These calculated values have been blurred a little, so none is exact

Within approximate HSE06, substitutional P on the Si sublattice paired with a N_i interstitial in 4H-SiC (remark: N_i can rearrange into a lower defect) is found to have a binding energy (positive if they attract) (P_Si(+1) + N_i(-1) → P_Si–N_i(0)) of 0.96 eV.

A complex of substitutional Mg on the In sublattice and Sn substituting for In in bixbyite In2O3 was studied in approximate HSE06, where its binding energy evaluated at the conduction band's bottom equals 0.25 eV.

O substituting for F directly beside substitutional O on the F site in fluorite CaF2 was studied in approximate HSE06, where its complex binding energy for total charge -2 equals -0.91 eV.

Within approximate HSE06, Cd on Ga's site next to Zn on Ga's site in zinc-blende GaP is found to have an association energy for Cd_Ga(-1) + Zn_Ga(-1) + 2 h⁺ → Cd_Ga–Zn_Ga(0) of 0.63 eV.

The Zr_Si-F_i complex in α-quartz SiO2 was studied in approximate HSE06 (remark: Zr_Si–F_i can rearrange into a lower defect; F_i can rearrange into a lower defect), where its binding energy for all-neutral constituents equals 1.08 eV.

Within approximate HSE06, the As_C-P_C pair in diamond (remark: As_C–P_C(0) has rearranged away from the named sites; the host may rearrange around As_C–P_C(0)) is found to have a binding energy associated with As_C(0) + P_C(0) → As_C–P_C(0) of 1.65 eV.

Substitutional Al on the Hf sublattice next to Sr in place of one Hf atom in ferroelectric orthorhombic HfO2 was studied in approximate HSE06 (remark: the host may rearrange around Al_Hf–Sr_Hf(0)), where its defect-pair binding energy for Al_Hf(0) + Sr_Hf(0) → Al_Hf–Sr_Hf(0) equals 1.38 eV.

Within approximate HSE06, the nearest-neighbour configuration of one Ti atom in place of a host Ga atom and the N-on-O substitution in monoclinic Ga2O3 is found to have a pair binding energy (N_O(-1) + Ti_Ga(+1) → N_O–Ti_Ga(0)) of 0.33 eV.

A Be atom occupying a Ga site paired with Si at an As site in zinc-blende GaAs was studied in approximate HSE06, where its complex binding energy with E_F at the conduction band's bottom equals -0.77 eV.

Within approximate HSE06, silicon on the zirconium site beside a carbon atom occupying an oxygen site in monoclinic ZrO2 in P21/c is found to have a stabilization energy of the pair in C_O(+3) + Si_Zr(0) → C_O–Si_Zr(+3) of 2.88 eV.

Within approximate HSE06, the Hf_Al substitutional defect paired with one O atom in place of a host N atom at nearest-neighbour distance in wurtzite AlN in P63mc is found to have a binding energy, neutral complex from neutral partners of 1.48 eV.

The nearest-neighbour pair of the Sb_Sn substitutional defect and N substituting for O in rutile SnO2 in P42/mnm was studied in approximate HSE06, where its binding energy for N_O(0) + Sb_Sn(+1) → N_O–Sb_Sn(+1) equals 0.16 eV.

Se replacing a S atom beside substitutional Nb on the Mo sublattice in molybdenite (MoS2) in P63/mmc was studied in approximate HSE06, where its binding energy (positive if they attract) (between neutral defects) equals -0.01 eV.

Within approximate HSE06, a nearest-neighbor pair of silicon on the boron site and sulfur replacing a nitrogen atom in cubic BN is found to have a binding energy for E_F pinned at the valence band's top of -2.18 eV.

Within approximate HSE06, a C_N substitution next to C at a Si site in beta-Si3N4 is found to have a binding energy (positive if they attract) (C_N(-1) + C_Si(-2) → C_N–C_Si(-3)) of -0.33 eV.

Within approximate HSE06, Be on Ga's site next to O on N's site in wurtzite GaN is found to have a binding energy evaluated at the valence band's top of 0.62 eV.

P on Ge's site next to interstitial H in SiGe, ordered as zinc blende (the real alloy is random) was studied in approximate HSE06, where its binding energy of the pair in charge state 0 equals 0.91 eV.